Ni8TeSe2 in C2/m was studied in ML-DFT-r2SCAN, where its ε″ (interband, 0.75 eV) equals 49.2.
Within ML-DFT-r2SCAN, the Ag-Zn-In compound Ag4ZnIn2 in C2/m, no. 12 is found to have an ε″ (interband, 0.75 eV) of 59.
Within ML-DFT-r2SCAN, the Ba-La-Bi-Au compound BaLa7Bi4Au28 in R3m, no. 160 is found to have an ε″ (interband, 0.75 eV) of 54.
the strontium indium silicide SrIn2Si2 in Cmcm, no. 63 was studied in ML-DFT-r2SCAN, where its ε″ (interband, 0.75 eV) equals 12.8.